Surrogate-model predictions

Within estimated r2SCAN+rVV10, the cubic SrTl(111)/cubic AuZn(100) interface is found to have an interfacial work of separation of 1.99 J/m^2.
Within estimated r2SCAN+rVV10, the orthorhombic Sb<sub>2</sub>Se<sub>3</sub>(101)/cubic Cu<sub>3</sub>NbSe<sub>4</sub>(100) interface is found to have an interfacial work of separation of 0.53 J/m^2.
Within estimated r2SCAN+rVV10, the fluorite-type HgF<sub>2</sub>(110)/tetragonal K<sub>2</sub>HgO<sub>2</sub>(001) interface is found to have an interfacial work of separation of 0.69 J/m^2.
Within estimated r2SCAN+rVV10, the orthorhombic BaPd(111)/CaCu5-type YCo<sub>5</sub>(10-10) interface is found to have an interfacial work of separation of 2.84 J/m^2.
Fm-3m Au(110) on P2/c MgWO4(010) was studied in estimated r2SCAN+rVV10 (remark: this method failed a lab check: work of separation), where its interfacial work of separation equals 0.55 J/m^2.
Within estimated r2SCAN+rVV10, the CaCu5-type YCo<sub>5</sub>(10-10)/orthorhombic Ca<sub>2</sub>SiO<sub>4</sub>(010) interface (remark: this method failed a lab check: work of separation) is found to have an interfacial work of separation of 1.24 J/m^2.
the tetragonal Ba<sub>4</sub>As<sub>2</sub>O(101)/antifluorite K<sub>2</sub>S(111) interface was studied in estimated r2SCAN+rVV10, where its interfacial work of separation equals 0.51 J/m^2.
Within estimated r2SCAN+rVV10, the tetragonal NaMgAs(001)/rhombohedral NaLuS<sub>2</sub>(10-14) interface is found to have an interfacial work of separation of 0.4 J/m^2.
F-43m GaAs(111)B on P63mc CdS(0001)B was studied in estimated r2SCAN+rVV10, where its interfacial work of separation equals 0.94 J/m^2.
Within estimated r2SCAN+rVV10, the monoclinic ZrTe<sub>3</sub>(10-1)/hexagonal NiAs(10-11) interface is found to have an interfacial work of separation of 1.32 J/m^2.
Within estimated r2SCAN+rVV10, the hexagonal Ti<sub>2</sub>InN(0001)/rhombohedral RbLuSe<sub>2</sub>(0001) interface (remark: this method failed a lab check: work of separation) is found to have an interfacial work of separation of 0.38 J/m^2.
I4/mmm Ba2ZnN2(110) on C2/c Ta2O5(100) was studied in estimated r2SCAN+rVV10, where its interfacial work of separation equals 1.18 J/m^2.
the cubic CoAl(110)/B2 TiRe(110) interface was studied in estimated r2SCAN+rVV10, where its interfacial work of separation equals 4.93 J/m^2.
Within estimated r2SCAN+rVV10, the cubic MgPd(111)/ZrSi2-type HfGe<sub>2</sub>(010) interface is found to have an interfacial work of separation of 2.79 J/m^2.
Within estimated r2SCAN+rVV10, the orthorhombic Sr<sub>2</sub>Nb<sub>2</sub>O<sub>7</sub>(010)/cubic RbF(100) interface is found to have an interfacial work of separation of 0.58 J/m^2.
Within estimated r2SCAN+rVV10, the bcc Li(110)/rock-salt MgO(100) interface (remark: this method failed a lab check: work of separation) is found to have an interfacial work of separation of 0.77 J/m^2.
Within estimated r2SCAN+rVV10, the fcc Pt(111)/orthorhombic PdF<sub>4</sub>(100) interface (remark: this method failed a lab check: work of separation) is found to have an interfacial work of separation of 2.1 J/m^2.
the cubic YNiBi(110)/tetragonal SmSF(001) interface was studied in estimated r2SCAN+rVV10, where its interfacial work of separation equals 1.24 J/m^2.
Within estimated r2SCAN+rVV10, the hexagonal Hf(10-10)/tetragonal YSi<sub>2</sub>(103) interface is found to have an interfacial work of separation of 3.17 J/m^2.
Within estimated r2SCAN+rVV10, Co(0001) on Si3N4(0001) (β-silicon nitride structure) (remark: this method failed its lab check) is found to have an interfacial work of separation of 2.64 J/m^2.
Within estimated r2SCAN+rVV10, the hexagonal NiSb(0001)/cubic Si(111) interface (remark: this method failed a lab check: work of separation) is found to have an interfacial work of separation of 3.77 J/m^2.
a Ru(0001)/AlPO<sub>4</sub>(10−12) stack was studied in estimated r2SCAN+rVV10 (remark: this method failed a lab check: a work of adhesion's change between two substrates), where its interfacial work of separation equals 1.05 J/m^2.
the wolframite InNbO<sub>4</sub>(110)/zinc-blende ZnTe(110) interface was studied in estimated r2SCAN+rVV10, where its interfacial work of separation equals 0.54 J/m^2.
the hexagonal NiAs(10-10)/TiSi<sub>2</sub>(021) [Cmcm] interface was studied in estimated r2SCAN+rVV10, where its interfacial work of separation equals 2.19 J/m^2.
C2/m Hf2Te(001) on Fm-3m YH2(111) was studied in estimated r2SCAN+rVV10, where its interfacial work of separation equals 1.17 J/m^2.
the rhombohedral NiCl<sub>2</sub>(0001)/PuBr3-type DyCl<sub>3</sub>(010) interface was studied in estimated r2SCAN+rVV10, where its interfacial work of separation equals 0.19 J/m^2.
the tetragonal BaNb<sub>7</sub>O<sub>9</sub>(001)/rock-salt LiI(100) interface was studied in estimated r2SCAN+rVV10 (remark: this method failed a lab check: work of separation), where its interfacial work of separation equals 0.77 J/m^2.
an Ir(001)/KCl(001) stack was studied in estimated r2SCAN+rVV10 (remark: this method failed a lab check: a work of adhesion's change between two substrates), where its interfacial work of separation equals 0.51 J/m^2.
the cubic ZrMo<sub>2</sub>(100)/hexagonal BN(0001) interface was studied in estimated r2SCAN+rVV10 (remark: this method failed a lab check: work of separation), where its interfacial work of separation equals 0.8 J/m^2.
Within estimated r2SCAN+rVV10, the hexagonal Nb<sub>3</sub>S<sub>4</sub>(10-10)/orthorhombic Ca<sub>3</sub>GeO(121) interface (remark: this method failed a lab check: work of separation) is found to have an interfacial work of separation of 1.47 J/m^2.
Within estimated r2SCAN+rVV10, the tetragonal TiSb<sub>2</sub>(101)/cubic ScAl<sub>3</sub>(110) interface is found to have an interfacial work of separation of 2.04 J/m^2.
Fm-3m NbC(100) on Pnma BiCuS2(001) was studied in estimated r2SCAN+rVV10 (remark: this method failed a lab check: work of separation), where its interfacial work of separation equals 1.2 J/m^2.